Rough figures, taken from calculations and perturbed at random

A boron vacancy neighboring an oxygen dopant on a nitrogen site in hexagonal boron nitride was studied in approximate hybrid DFT (HSE06) (remark: v_B can rearrange into a lower defect), where its E_bind ((O_N–V_B) (q = -1) from O_N (q = +1) + V_B (q = -2), positive if bound) equals 4.96 eV. A silicon dopant on a hafnium site neighboring a calcium dopant on a hafnium site in baddeleyite-type hafnium oxide was studied in approximate hybrid DFT (HSE06), where its E_bind ((Ca_Hf–Si_Hf) (q = -2) from Ca_Hf (q = -2) + Si_Hf (q = 0), positive if bound) equals 0.4 eV. Within approximate hybrid DFT (HSE06), an oxygen vacancy neighboring a carbon dopant on an oxygen site in α-alumina (remark: C_O–v_O(+6) can rearrange into a lower defect; the host may rearrange around C_O–v_O(+6); C_O–v_O(+6) may not be converged; C_O(+4) may not be converged) is found to have an E_bind ((C_O–V_O) (q = +6) from C_O (q = +4) + V_O (q = +2), positive if bound) of -2.27 eV. Within approximate hybrid DFT (HSE06), a silicon vacancy neighboring a magnesium dopant on a silicon site in 4H-silicon carbide (remark: Mg_Si–v_Si(0) can rearrange into a lower defect; Mg_Si–v_Si can rearrange into a lower defect; v_Si can rearrange into a lower defect) is found to have an E_bind ((Mg_Si–V_Si) (q = 0) from Mg_Si (q = 0) + V_Si (q = 0), positive if bound) of 1.61 eV.